Surrogate-model predictions

[estimated hybrid DFT (HSE06)] corundum (aluminum oxide), Al-site Sn paired with an Al vacancy (Sn_{Al}–V_{Al}) (remark: shallow levels aren't counted): transition level above valence band (-1/-2) = 1.6 eV
[surrogate hybrid DFT (HSE06)] rutile SnO2 [P42/mnm], Si on O's site next to interstitial vanadium (V, which isn't a vacancy) (remark: shallow levels aren't counted): transition level above valence band (0/-1) = 2.78 eV